## In0.75Ga0.25As0.875P0.125–InP heterointerface (substrate: Al0.375Ga0.625As(001))
ML-HSE06 + spin-orbit coupling results
remark: this method failed a lab check
electron barrier from the first layer into the second: 0.33 eV

## In0.0625Ga0.9375As0.625P0.375–In0.1875Ga0.8125As0.5P0.5 heterointerface (substrate: GaAs(001))
ML-HSE06 + spin-orbit coupling results
remark: this method failed a lab check
electron barrier from the first layer into the second: -0.03 eV

## AlP0.3125As0.6875–Ga0.4375Al0.5625As heterointerface (substrate: GaAs(110))
ML-HSE06 + spin-orbit coupling results
remark: this method failed a lab check
electron barrier from the first layer into the second: 0.33 eV

## Cd0.4375Zn0.5625Se–In0.375Al0.25Ga0.375As heterointerface (substrate: Zn0.75Cd0.25Se(001))
ML-HSE06 + spin-orbit coupling results
remark: this method failed a lab check
electron barrier from the first layer into the second: 0.14 eV

## In0.125Al0.75Ga0.125Sb–In0.4375Al0.5625As0.375P0.625 heterointerface (substrate: InP(001))
ML-HSE06 + spin-orbit coupling results
remark: this method failed a lab check
electron barrier from the first layer into the second: -0.15 eV

## In0.3125Ga0.6875As0.4375P0.5625/GaAs0.8125Sb0.1875 on GaAs(110)
ML-HSE06 + spin-orbit coupling results
remark: this method failed a lab check
electron barrier from the first layer into the second: -0.01 eV

## GaP–In0.125Al0.25Ga0.625P heterointerface (substrate: ZnS(110))
ML-HSE06 + spin-orbit coupling results
remark: this method failed a lab check
electron barrier from the first layer into the second: -0.25 eV

## Zn0.9375Hg0.0625Te–Zn0.375Mg0.625Se0.875Te0.125 heterointerface (substrate: GaSb(001))
ML-HSE06 + spin-orbit coupling results
remark: this method failed a lab check
electron barrier from the first layer into the second: -0.34 eV

## Al0.5625In0.4375Sb–In0.375Al0.3125Ga0.3125As heterointerface (substrate: InAs(001))
ML-HSE06 + spin-orbit coupling results
remark: this method failed a lab check
electron barrier from the first layer into the second: -0.91 eV

## Ga0.4375In0.5625As–In0.8125Ga0.1875As0.625P0.375 heterointerface (substrate: In0.9375Al0.0625P(001))
ML-HSE06 + spin-orbit coupling results
remark: this method failed a lab check
electron barrier from the first layer into the second: 0.06 eV

## In0.1875Ga0.8125As0.1875P0.8125–GaP0.375As0.625 heterointerface (substrate: In0.3125Al0.6875P(001))
ML-HSE06 + spin-orbit coupling results
remark: this method failed a lab check
electron barrier from the first layer into the second: -0.01 eV

## In0.3125Ga0.6875As0.1875P0.8125–In0.6875Ga0.3125As0.1875P0.8125 heterointerface (substrate: GaAs(001))
ML-HSE06 + spin-orbit coupling results
remark: this method failed a lab check
electron barrier from the first layer into the second: -0.28 eV

## Sn0.125Ge0.875–Ge0.8125Si0.1875 heterointerface (substrate: Si0.5Ge0.5(001))
ML-HSE06 + spin-orbit coupling results
remark: this method failed a lab check
electron barrier from the first layer into the second: 0.08 eV

## Si–Ge0.65625Si0.34375 heterointerface (substrate: Si0.1875Ge0.8125(001))
ML-HSE06 + spin-orbit coupling results
remark: this method failed a lab check
electron barrier from the first layer into the second: 0.59 eV

## Ge0.90625Si0.09375–Ga0.125Al0.875P heterointerface (substrate: GaAs(110))
ML-HSE06 + spin-orbit coupling results
remark: this method failed a lab check
electron barrier from the first layer into the second: -0.19 eV

## In0.25Ga0.75N/In0.125Ga0.875N on GaN(0001)
ML-HSE06 + spin-orbit coupling results
remark: this method failed a lab check
electron barrier from the first layer into the second: 0.32 eV